Estimated by a model fitted to DFT

estimated r²SCAN+rVV10 gives P63/mmc NiAs(10-10) on Cmcm ScSi(001) an interface separation energy of 1.95 J m-2.
estimated r²SCAN+rVV10 predicts that the tetragonal Cr5B3 (101)/cubic GaP (110) interface (remark: this method failed a lab check: work of separation) has an interface separation energy of 2.94 J m-2.
estimated r²SCAN+rVV10 predicts that the tetragonal Hf3Te2 (001)/rhombohedral Sb (0001) interface has an interface separation energy of 0.33 J m-2.
estimated r²SCAN+rVV10 predicts that the Sc (0001)/NaF (110) interface (remark: this method failed a lab check: a work of adhesion's change between two substrates) has a work of interfacial separation per unit area of 0.99 J m-2.
estimated r²SCAN+rVV10 predicts that the cubic Mo3Ga (111)/hcp Lu (0001) interface has an interface separation energy of 4 J m-2.
estimated r²SCAN+rVV10 gives the orthorhombic YGe3 (010)/hexagonal Zr (0001) interface an interface separation energy of 4.18 J m-2.
estimated r²SCAN+rVV10 gives the trigonal CaCd2Sb2 (01-11)/trigonal SrMg2Sb2 (10-11) interface an interface separation energy of 0.4 J m-2.
estimated r²SCAN+rVV10 gives the TiSi2 (001) [Cmcm]/tetragonal WB (001) interface an interface separation energy of 3.37 J m-2.
estimated r²SCAN+rVV10 gives the cubic YH2 (110)/α-V2C (110) interface an interface separation energy of 3.05 J m-2.
estimated r²SCAN+rVV10 predicts that R-3 Y6WO12(01-12) on P-3m1 Pr2O3(0001) has an interface separation energy of 1.56 J m-2.
estimated r²SCAN+rVV10 predicts that Fddd TiSi2(111) on Fm-3m CaO(100) (remark: this method failed a lab check: work of separation) has an interface separation energy of 0.77 J m-2.
estimated r²SCAN+rVV10 predicts that the orthorhombic ZrGe2 (021)/fcc Pt (110) interface has an interface separation energy of 4.1 J m-2.
estimated r²SCAN+rVV10 gives I4/mcm Co2B(101) on R-3m AgScO2(01-12) (remark: this method failed a lab check: work of separation) an interface separation energy of 1.6 J m-2.
estimated r²SCAN+rVV10 predicts that the hexagonal Be (0001)/trigonal BaZnO2 (01-12) interface (remark: this method failed a lab check: work of separation) has an interface separation energy of 1.81 J m-2.
estimated r²SCAN+rVV10 gives the tetragonal Nb3Si2 (100)/orthorhombic YGe (111) interface an interface separation energy of 2.64 J m-2.
estimated r²SCAN+rVV10 gives P4/mcc NbTe4(110) on Pm-3m Ca3SnO(110) (remark: this method failed a lab check: work of separation) an interface separation energy of 1.16 J m-2.
estimated r²SCAN+rVV10 predicts that C2/m Sb2AsS2(20-1) on Fm-3m SrO(100) has an interface separation energy of 0.52 J m-2.
estimated r²SCAN+rVV10 predicts that the rhombohedral Ni3C (11-23)/hexagonal Pt2Ge (10-10) interface has an interface separation energy of 3.55 J m-2.
estimated r²SCAN+rVV10 gives the B2 ErMg (100)/cubic LaMg2 (100) interface an interface separation energy of 1.92 J m-2.
estimated r²SCAN+rVV10 predicts that the fcc Pt (111)/cubic SrTl (100) interface has an interface separation energy of 3.17 J m-2.
estimated r²SCAN+rVV10 predicts that the Al3Sc (111)/NiSi (210) interface (remark: this method has passed no lab check, and failed one on pairs that react) has a work of interfacial separation per unit area of 2.65 J m-2.
estimated r²SCAN+rVV10 predicts that the fluorite-type PrH2 (110)/perovskite NdRhO3 (100) interface (remark: this method failed a lab check: work of separation) has an interface separation energy of 3.19 J m-2.
estimated r²SCAN+rVV10 predicts that the cubic LaCd (110)/orthorhombic AlInN2 (110) [wurtzite (10-10)] interface (remark: this method failed a lab check: work of separation) has an interface separation energy of 2.71 J m-2.
estimated r²SCAN+rVV10 predicts that the orthorhombic NiGe (001)/orthorhombic Gd3GaO6 (110) interface (remark: this method failed a lab check: work of separation) has an interface separation energy of 1.17 J m-2.
estimated r²SCAN+rVV10 predicts that F-43m InSb(100) on Pmmn CrSBr(001) has an interface separation energy of 0.24 J m-2.
estimated r²SCAN+rVV10 predicts that the cubic Li3Sb (111)/rhombohedral RbTmS2 (10-14) interface has an interface separation energy of 0.84 J m-2.
estimated r²SCAN+rVV10 gives the Al (001)/α-silicon nitride-type Si3N4 (10−10) interface (remark: this method failed its lab check) a work of interfacial separation per unit area of 2.71 J m-2.
estimated r²SCAN+rVV10 gives the orthorhombic NbB (001)/bcc Ta (110) interface an interface separation energy of 4.71 J m-2.
estimated r²SCAN+rVV10 predicts that the Hf (0001)/BaSO4 (100) interface (remark: this method failed a lab check: a work of adhesion's change between two substrates) has a work of interfacial separation per unit area of 1.15 J m-2.
estimated r²SCAN+rVV10 predicts that P63/mmc NiSb(0001) on P63/mmc MoSe2(0001) (remark: this method failed a lab check: work of separation) has an interface separation energy of 1.35 J m-2.
estimated r²SCAN+rVV10 gives the rhombohedral RbHoSe2 (11-20)/orthorhombic SrCaGe (001) interface an interface separation energy of 0.87 J m-2.
estimated r²SCAN+rVV10 gives the cubic NiMnSb (100)/cubic Mo3Si (110) interface an interface separation energy of 4.18 J m-2.